Learned estimates of DFT results (not simulated directly):

ML-DFT (r2SCAN) run on Cu3 Ga8 Zn1 Zr4 in P63/mmc, hexagonal finished: plasma frequency = 3.2 eV
ML-HSE06 with spin–orbit coupling run on Zn0.0625Mg0.9375S/AlAs0.25P0.75 on AlAs(001) (remark: this method failed a lab check) finished: electron barrier from the first layer into the second = -0.6 eV
ML-r²SCAN+rVV10 with HSE06 band edges run on Sc(0001) on In2O3(01−12) (corundum structure) finished: electron barrier = -0.6 eV
ML-r²SCAN+rVV10 run on Fm-3m PbSe(111) on Fm-3m SnTe(100), fit 3 (remark: this method failed a lab check) finished: work of separation = 0.4 J/m²
an ML model of the study of a defect (r²SCAN, against HSE06's band edges) run on MgTaO4 in P-1, C on O's site (remark: further charges may be stable) finished: defect's formation energy in mid-gap, under the growth that favours it = 5.9 eV
ML-DFT (r2SCAN) run on Co8 Ta3 Ti1 in P3m1, trigonal finished: plasma frequency = 2.4 eV
ML-r²SCAN with hybrid band edges run on Zn0.8Dy0.2O1.1/gallium nitride insulator-semiconductor interface (remark: a learned potential made the glass; this method failed a lab check; 4f levels left out) finished: electron barrier = -0.3 eV
ML-r²SCAN with HSE06's shift run on non-crystalline P-Mg-O-N (cation ratio P:Mg = 57:43, N/(N+O) = 0.27) (remark: a learned potential made the glass; this method failed a lab check) finished: predicted Tauc gap = 5.8 eV
ML-r²SCAN+rVV10 with HSE06 band edges run on YAG (110)/germanium monosulfide (001) heterojunction finished: valence offset (film less substrate) = -3.1 eV
ML-r²SCAN with HSE06 band edges run on Ni3Sb–zinc telluride (110) interface (remark: this method failed a lab check) finished: electron barrier = 1.1 eV
an ML model of a dielectric-dependent hybrid with spin–orbit coupling run on Ca0.5Pb0.5HfO3/Sr0.5Pb0.5SnO3 heterojunction, (001) orientation, at the in-plane lattice constant of Y0.5Bi0.5Sc0.75Lu0.25O3 (remark: this method failed a lab check) finished: hole barrier from the first layer into the second = 0.6 eV
an ML model of a dielectric-dependent hybrid with spin–orbit coupling run on β-AlGaO3/β-AlIn0.5Ga0.5O3 on β-Al1.25In0.25Ga0.5O3(010) (remark: this method failed a lab check) finished: hole barrier from the first layer into the second = 0.0 eV